README: all listed values are machine-learned estimates of what the stated method would give and should not be cited as calculations or measurements. Some random noise has been added.

Note on Feᵢ–Cuᵢ in α-Ge: binding energy (positive if they attract) (between neutral defects) with ML-HSE06 is 0.59 eV.
The predicted pairing energy (energy cost of separating the pair) for neutral pair from neutral constituents for the B-B pair (Bᵢ–B_Ge) in zinc-blende Si₀.₅Ge₀.₅ (F-43m, No. 216, long-range-ordered alloy), using ML-HSE06, is 2.2 eV.
The ML-HSE06 prediction for the binding energy Eb (neutral defects, positive = bound) of the C-Re pair (C_i–Re_Si) in zinc-blende Si0.5Ge0.5 (ordered mixed crystal) is about 2.46 eV.
For the pair binding energy (> 0 is attractive) for neutral pair from neutral constituents of interstitial Al next to interstitial Au in diamond-cubic Ge (Fd-3m), ML-HSE06 yields 1.8 eV.
Entry for the complex formed when a single niobium interstitial joins a vacancy decorated with one Mg on adjacent substitutional sites in diamond-cubic germanium (Fd-3m) (remark: all defects neutral): ML-HSE06 binding energy of the added interstitial = about 2.58 eV.
Question: For an interstitial niobium atom added to the Sb3V cluster in diamond-cubic Ge (Fd-3m) (remark: all defects neutral), what is the incremental interstitial binding energy in ML-HSE06? Answer: 2.0 eV.
Checked the ML-HSE06 binding energy of the complex (positive = bound) for neutral pair from neutral constituents for a Ba substitutional adjacent to a H interstitial (Ba_Ge–H_i) in diamond-cubic germanium (No. 227) and got 1.8 eV.
Estimated pairing energy for neutral pair from neutral constituents (positive means attraction) for Ta at a substitutional site adjacent to vanadium at an interstitial site in germanium (ML-HSE06): 1.72 eV.
In ML-HSE06, the stepwise interstitial binding energy associated with the defect in α-germanium made by adding the Ti_i defect to the Se2V cluster (remark: all defects neutral) is about 2.3 eV.
Next is a single P4V defect in diamond-cubic germanium after capturing titanium at an interstitial site, where ML-HSE06 puts the interstitial trapping energy (energy before capture minus energy after, neutral charge states throughout) at 2.9 eV.
The trap binding energy (last interstitial only, all species neutral, positive if trapped) for an extra platinum atom between lattice sites bound to a vacancy with one Ga on neighbouring lattice sites in diamond-cubic germanium, according to ML-HSE06, is 3.9 eV.
Within the ML-HSE06 approximation, the interstitial-to-cluster binding energy for the complex formed when an extra nitrogen atom between lattice sites joins a vacancy decorated with three As on adjacent substitutional sites in Ge (remark: all defects neutral) takes the value 1.26 eV.
The value we adopt for the ML-HSE06 association energy (neutral pair from neutral constituents, energy cost of separating the pair) of the lithium interstitial neighboring the sulfur interstitial (Liᵢ–Sᵢ) in diamond-cubic Ge (Fd-3m, No. 227) is 0.72 eV.
Q: What is the ML-HSE06 binding energy of the complex (isolated defects minus complex) for neutral defects for the W interstitial adjacent to an As dopant on a Ge site in zinc-blende SiGe (F-43m, atomically ordered alloy)? A: 0.0 eV.
Going by ML-HSE06, the complex binding energy (neutral pair from neutral constituents, energy cost of separating the pair) for the (Cr_{i} + Fe_{i}) complex in germanium should be 1.82 eV.
The entry for interstitial C next to interstitial Ta in zinc-blende SiGe (F-43m, an ordered alloy) records the ML-HSE06 binding energy for neutral defects (energy cost of separating the pair) as 1.56 eV.
